Machine-learning estimates, not calculations

1. HoAs(100)/BiOI(001) junction: ML-r²SCAN+rVV10 (remark: this method failed a lab check: work of separation) interfacial work of separation 0.5 J m⁻²
2. PtCoO₂(0001)/Ni₃S₂(101̄1) junction: ML-r²SCAN+rVV10 interfacial work of separation 3.7 J m⁻²
3. Ta₂N(0001)/SrGeTeO₆(112̄0) junction: ML-r²SCAN+rVV10 (remark: this method failed a lab check: work of separation) interfacial work of separation 5.2 J m⁻²
4. Ir₃Ge₇(100)/CoO(100) junction: ML-r²SCAN+rVV10 (remark: this method failed a lab check: work of separation) interfacial work of separation 1 J m⁻²